* La<sub>2</sub>Si<sub>2</sub>O<sub>7</sub>(011) [P2<sub>1</sub>/c] with a CdO(100) [Fm-3m] overlayer: ML-r²SCAN+rVV10 with HSE06 band edges valence band offset of CdO with respect to La<sub>2</sub>Si<sub>2</sub>O<sub>7</sub> 0.8 eV
* NaInSe<sub>2</sub>(01-12) [R-3m] with a Li<sub>2</sub>Te(111) [Fm-3m] overlayer, fit 2: ML-r²SCAN+rVV10 with HSE06 band edges valence band offset of Li<sub>2</sub>Te with respect to NaInSe<sub>2</sub> 1.4 eV
* tetragonal Ba2HfS4(001)/rhombohedral barium hexafluorostannate (10-10) interface: ML-r²SCAN+rVV10 with HSE06 band edges valence band offset of Ba<sub>2</sub>HfS<sub>4</sub> with respect to BaSnF<sub>6</sub> 5.4 eV
* Ba<sub>3</sub>TiS<sub>5</sub>(001) [I4/mcm] with a CdS(110) [F-43m] overlayer: ML-r²SCAN+rVV10 with HSE06 band edges valence band offset of CdS with respect to Ba<sub>3</sub>TiS<sub>5</sub> -1.0 eV